Output of a DFT surrogate for real and hypothetical materials (not first-principles results).

We ran ML-r2SCAN and PBEsol+U on AsBa2CrFeO3 (space group P3m1) and found that its optical dielectric constant is 10.

When CrO6SbZn2 (space group P21/c) is calculated with ML-HSE06, the optical dielectric constant is 4.4.

When AlKTe2 (space group P-4m2) is calculated with ML-HSE06, the optical dielectric constant is 5.6.

We ran ML-HSE06 on BaCdTa2O7 (space group Immm) and found that its optical dielectric constant is 4.4.

We ran ML-HSE06 on C3H5Ga5O3Zn (space group R3c) and found that its optical dielectric constant is 3.6.

When CrO4Ta (space group P-1) is calculated with ML-HSEsol, the optical dielectric constant is 5.1.

We ran ML-r2SCAN on BiClMgO17Sc9 (space group Pm) and found that its high-frequency dielectric constant ε∞ (r2SCAN) is 4.9.

We ran ML-r2SCAN+rVV10 and PBEsol+U on Ba3P2S7 (space group P63) and found that its optical dielectric constant is 4.8.

We ran ML-HSE06 on DyMn2O5 (space group Pbam) and found that its optical dielectric constant is 5.3.

We ran ML-r2SCAN on Cd3CeP3 (space group P63/mmc) and found that its high-frequency dielectric constant ε∞ (r2SCAN) is 12.

We ran ML-r2SCAN on BiGeISeTe (space group R3m) and found that its high-frequency dielectric constant ε∞ (r2SCAN) is 15.

When Al2O4Zn (space group I-4) is calculated with ML-r2SCAN, the high-frequency dielectric constant ε∞ (r2SCAN) is 2.9.